Machine-learning estimates, not calculations

ScPd₃(110) (Pm-3m) on Ti₂AlC(0001) (P6₃/mmc) / estimated r2SCAN+rVV10 / work of separation per unit area: 4.39 J/m^2
Nb₂C(100) (Pnma) on B(01-12) (R-3m) / estimated r2SCAN+rVV10 (remark: this method failed a lab check: work of separation) / work of separation per unit area: 4.16 J/m^2
Nb₂GaC(0001) (P6₃/mmc) on CaCN₂(01-12) (R-3m) / estimated r2SCAN+rVV10 (remark: this method failed a lab check: work of separation) / work of separation per unit area: 1.37 J/m^2
Pm-3m ScF3(100) on P4/nmm LiOH(001) / estimated r2SCAN+rVV10 / work of separation per unit area: 0.15 J/m^2
NbB₂(0001) (P6/mmm) on TiN(100) (Fm-3m) / estimated r2SCAN+rVV10 / work of separation per unit area: 3.07 J/m^2
Hf₃Al₃C₅(0001) (P6₃/mmc) on Ag₂SiS₃(10-1) (P2₁/c) / estimated r2SCAN+rVV10 (remark: this method failed a lab check: work of separation) / work of separation per unit area: 1.65 J/m^2
BAs(110) (F-43m) on CaIr₂P₂(10-10) (P3₂21) / estimated r2SCAN+rVV10 / work of separation per unit area: 1.22 J/m^2
Sr₃Ti₂O₇(001) (I4/mmm) on BaZnOS(010) (Cmcm) / estimated r2SCAN+rVV10 / work of separation per unit area: 0.38 J/m^2
P-6m2 NbN(10-10) on P-3m1 Ag2F(01-11) / estimated r2SCAN+rVV10 / work of separation per unit area: 1.27 J/m^2
Nb₄O₅(201) (P4₂/nmc) on AuSn₄(001) (Ccce) / estimated r2SCAN+rVV10 / work of separation per unit area: 1.15 J/m^2
TaC(100) (Fm-3m) on Nb₃S₄(10-10) (P6₃/m) / estimated r2SCAN+rVV10 / work of separation per unit area: 1.85 J/m^2
Sn(110) (I4₁/amd) on CaGa₂As₂(10-14) (R-3m) / estimated r2SCAN+rVV10 (remark: this method failed a lab check: work of separation) / work of separation per unit area: 0.8 J/m^2
ZrTe(10-10) (P-6m2) on HoS(100) (Fm-3m) / estimated r2SCAN+rVV10 / work of separation per unit area: 1 J/m^2
ThNi₂(0001) (P6/mmm) on C(0001) (P6₃/mmc) / estimated r2SCAN+rVV10 / work of separation per unit area: 0.98 J/m^2
Ti₂GaN(0001) (P6₃/mmc) on Na₂Se(111) (Fm-3m) / estimated r2SCAN+rVV10 (remark: this method failed a lab check: work of separation) / work of separation per unit area: 0.96 J/m^2
Fm-3m YB12(111) on Cmc21 Ge2ON2(010) / estimated r2SCAN+rVV10 (remark: this method failed a lab check: work of separation) / work of separation per unit area: 3.02 J/m^2